Machine-learning estimates, not calculations

## Nb3Sn(110) on a cubic C(110) substrate
ML-r2SCAN+rVV10 results
remark: this method failed a lab check: work of separation
work of separation per unit area: 5.15 J/m2

## PrHg(110) on a SrO2(001) substrate
ML-r2SCAN+rVV10 results
remark: this method failed a lab check: work of separation
work of separation per unit area: 2.91 J/m2

## RbErS2(0001) on a Bi4O7(010) substrate
ML-r2SCAN+rVV10 results
work of separation per unit area: 0.94 J/m2

## PdCoO2(01-15) on a ZrTe3(001) substrate
ML-r2SCAN+rVV10 results
work of separation per unit area: 1.3 J/m2

## NiB(010) on an α-W(110) substrate
ML-r2SCAN+rVV10 results
work of separation per unit area: 4.5 J/m2

## Fd-3m YRh2(100) on Pnma HfSi(210)
ML-r2SCAN+rVV10 results
work of separation per unit area: 3.3 J/m2

## NdGa2(0001) on a V6Si5(110) substrate
ML-r2SCAN+rVV10 results
work of separation per unit area: 3.07 J/m2

## Fm-3m Rh(110) on Pnnm CaCl2(110)
ML-r2SCAN+rVV10 results
remark: this method failed a lab check: work of separation
work of separation per unit area: 0.67 J/m2

## W(110) on a KTaO3(110) substrate
ML-r2SCAN+rVV10 results
remark: this method failed a lab check: a work of adhesion's change between two substrates
interface separation energy: 1.65 J/m2

## Ag(100) on a Sr2NI(11-20) substrate
ML-r2SCAN+rVV10 results
remark: this method failed a lab check: work of separation
work of separation per unit area: 0.85 J/m2

## Ni(100) on a LaInO3(100) substrate
ML-r2SCAN+rVV10 results
remark: this method failed a lab check: work of separation
work of separation per unit area: 1.98 J/m2

## Hf2N2S(01-11) on a NaHoS2(10-14) substrate
ML-r2SCAN+rVV10 results
work of separation per unit area: 0.61 J/m2

## SrPd2(100) on a TiSb2(101) substrate
ML-r2SCAN+rVV10 results
work of separation per unit area: 2.22 J/m2

## LaMg(111) on a MgI2(0001) substrate
ML-r2SCAN+rVV10 results
remark: this method failed a lab check: work of separation
work of separation per unit area: 0.38 J/m2

## Pm-3m LuPd(100) on P4/mmm FePt(001)
ML-r2SCAN+rVV10 results
work of separation per unit area: 3.74 J/m2

## Ba2PbO4(110) on a CdGeAs2(101) substrate
ML-r2SCAN+rVV10 results
work of separation per unit area: 0.66 J/m2